Estimated by a model fitted to DFT

| Formula | Space group | Case | Method | Binding energy (positive if they attract) (N_O(-1) + O_i(0) → N_O–O_i(-1)) [eV] |
|---|---|---|---|---|
| α-quartz SiO2 | P3221 | N on O's site next to interstitial O | ML-estimated HSE | 1.98 |